Machine-learning estimates, not calculations

surrogate HSE06 run on rock-salt MgO, 1NN complex of substitutional Hf on the Mg site with Na on the Mg sublattice finished: binding energy, neutral complex from neutral partners = 6.04 eV
ML-predicted HSE06 run on HfSiO4, substitutional C on the O sublattice diffusing with a O vacancy carrying total charge +2, zircon-type finished: hopping barrier for long-range diffusion = 2.33 eV
ML-estimated HSE06 run on zinc-blende AlAs, Mn at a site normally held by Al as a nearest neighbour of an extra H atom between lattice sites finished: binding energy (positive if they attract) (Mn_Al(0) + H_i(+1) → Mn_Al–H_i(+1)) = 0.47 eV
estimated HSE06 run on bixbyite In2O3, nearest-neighbour configuration of Si occupying one In site and the K interstitial finished: E_B (neutral) = 0.1 eV
surrogate HSE06 run on zinc-blende CdTe in F-43m, S_Te-W_Cd pair finished: binding energy (positive if they attract) (S_Te(0) + W_Cd(+1) → S_Te–W_Cd(+1)) = 0.17 eV
estimated HSE06 run on wurtzite AlN, C on Al's site next to Y on Al's site (remark: shallow levels aren't counted) finished: transition level above valence band (+1/0) = 3.8 eV
estimated HSE06 run on Ga2O3 in C2/m, B in interstitial configuration in the +1 charge state, β-phase finished: diffusion barrier = 1.36 eV
surrogate HSE06 run on rutile SnO2 in P42/mnm, interstitial N next to interstitial Ni finished: energy released by the reaction N_i(+1) + Ni_i(+2) → N_i–Ni_i(+3) = -0.26 eV
ML-HSE06 run on silicon, first-neighbour pair formed by a single Mn interstitial and an interstitial Mn atom finished: binding energy of the pair in charge state 0 = 1.13 eV
surrogate r2SCAN run on ZrO2 in P42/nmc, interstitial Au atoms, q = +3, tetragonal finished: migration energy = 2.16 eV
ML-estimated HSE06 run on monoclinic HfO2, Fe on Hf's site next to Mo on Hf's site (remark: shallow levels aren't counted) finished: charge transition level (-2/-3) below the conduction band minimum = 0.69 eV
ML-r2SCAN run on SiC, substitutional Ru on the Si sublattice diffusing with a Si vacancy with charge -2, 3C finished: migration barrier = 3.91 eV
estimated HSE06 run on alpha-Al2O3 in R-3c, nearest-neighbour pair of Fe on the Al sublattice and a single Ta atom replacing Al finished: binding energy associated with Fe_Al(-2) + Ta_Al(-2) → Fe_Al–Ta_Al(-4) = 0.2 eV
ML-HSE06 run on hexagonal La2O3, complex of gallium substituting for oxygen and manganese on the lanthanum site (remark: shallow levels aren't counted) finished: (+3/+2) level measured from the valence band maximum = 2.19 eV
ML-predicted HSE06 run on BAs in F-43m, interstitial Pd atoms with charge 0, zinc-blende finished: activation energy for migration = 1.23 eV
ML-predicted HSE06 run on β-Si3N4, B_Si substitution paired with a Zn atom occupying a Si site finished: binding energy when E_F lies at the conduction band's bottom = -1.05 eV